Estimates, from a fitted model

For each compound: ML-estimated longitudinal sound velocity [km s⁻¹]; ML-estimated enthalpy of formation [eV/atom]
Pd₃W (Pmmn) is 5.1, -0.08
Sr₂FeBiSe₅ is 3.4, -1.17
SrVF₇ is 4.5, -3.29
Ni3H21C16 is 4.4, 0.03
TcI₄ (Pbca) is 2.1, -0.23
SbAsSe is 3.4, -0.14
Gd₀.₉Ga₀.₁I₃ is 2.3, -1.50
Ca2ZnP2 is 5.9, -1.08